Rough figures, taken from calculations and perturbed at random.

Within approximate HSE06, the binding energy (positive if they attract) (between neutral defects) for P on Te's site next to P on Te's site in zinc-blende CdTe (F-43m) (remark: the host may rearrange around P_Te–P_Te(0)) comes to about 1.04 eV.
For the binding energy (positive if they attract) (between neutral defects) for the gallium–carbon complex (Ga<sub>Si</sub>–C<sub>Si</sub>) in diamond cubic Si (Fd-3m, cubic), the approximate HSE06 value is about 0.4 eV.
The short answer is that the approximate HSE06 binding energy (positive if they attract) (between neutral defects) for As on N's site next to B on Ga's site in wurtzite GaN (P63mc) is about 1.5 eV.
In approximate HSE06, the binding energy (positive if they attract) (between neutral defects) associated with a vacancy of Al next to a vacancy of O in rhombohedral LaAlO3 (R-3c) is about 6.93 eV.
